These calculated values have been blurred a little, so none is exact

Hf0.5Zr0.5O2 in hafnia's polar orthorhombic form, with Hf and Zr in alternate (001) planes, complex of aluminum substituting for hafnium and magnesium at a hafnium site
functional: approximate HSE06
remark: the host may rearrange around Al_Hf–Mg_Hf(+1); a lower state of Al_Hf–Mg_Hf(+1) may be missing; the host may rearrange around Mg_Hf(+1); a lower state of Mg_Hf(+1) may be missing
binding energy (positive if they attract) (Al_Hf(0) + Mg_Hf(+1) → Al_Hf–Mg_Hf(+1)): 1.6 eV

wurtzite GaN, C occupying one Ga site and substitutional Li on the Ga site side by side
functional: approximate HSE06
binding energy (positive if they attract) (between neutral defects): 4.08 eV

diamond (C), P on C's site next to interstitial H
functional: approximate HSE06
binding energy (positive if they attract) (Fermi level at the conduction band's bottom): 1.48 eV

θ-Al2O3 (space group C2/m), nearest-neighbour configuration of Si at a site normally held by Al and Mg substituting for Al
functional: approximate HSE06
binding energy (positive if they attract) (between neutral defects): 5.76 eV

HfSiO4 (space group I41/amd), B atom occupying a Si site next to a Ti_Hf substitution
functional: approximate HSE06
fixed-charge binding energy for B_Si(-1) + Ti_Hf(-2) → B_Si–Ti_Hf(-3): 0.03 eV

polar orthorhombic HfO2 (space group Pca21), nearest-neighbor pair of Ti at a Hf site and a Sr atom occupying a Hf site
functional: approximate HSE06
binding energy (positive if they attract) (Sr_Hf(-2) + Ti_Hf(0) → Sr_Hf–Ti_Hf(-2)): 0.44 eV